Estimated by a model fitted to DFT

Task: estimate the ML-predicted r²SCAN+rVV10 result for the rock salt-type BaO(001)–Ti(0001) interface (remark: this method failed a lab check: a work of adhesion's change between two substrates).
Answer: work of separation 1.63 J/m²

Q: What does ML-predicted r²SCAN+rVV10 give for P63/mmc Ti2GaC(10-10) on F-43m ZnTe(110) (remark: this method failed a lab check: work of separation)?
A: The work of separation is 0.84 J/m².